* BaFe2O(BO3)2 (R32): ML-r²SCAN+U (remark: without LO-TO splitting) highest Γ-point phonon frequency 1267 cm-1
* Al0.8Si0.2O0.97N0.42/indium antimonide gate stack: ML-r²SCAN with hybrid band edges (remark: a learned potential made the glass; this method failed a lab check) electron injection barrier 3.3 eV
* orthorhombic Pd2B(101) deposited on rhombohedral Al6Ge5(10-11): ML-r²SCAN+rVV10 (remark: this method failed a lab check) ideal work of separation 2.7 J m⁻²
* ordered Ga1.5Al0.5O3 (P-1), Mg-for-Al substitution (Mg_Al): ML-DFT-HSE06 (remark: further charges may be stable) transition level ε(0/−) measured from the VBM 0.7 eV
* ScCo/silicon(100), with Hf segregation: ML-r²SCAN with HSE06 band edges (remark: this method failed a lab check) electron barrier height 0.2 eV
* RbAs2F7 (P1): ML-DFT-r2SCAN low-frequency dielectric constant 6.3
* ordered Ba0.5Sr0.5TiO3 (Cm): ML-DFT-r2SCAN electronic contribution to the dielectric constant from r2SCAN 5.3
* Tl3Co2F7 (P3212), (2-1-11) surface, from the bulk band edges: ML-DFT-HSE06 ionisation energy 6.1 eV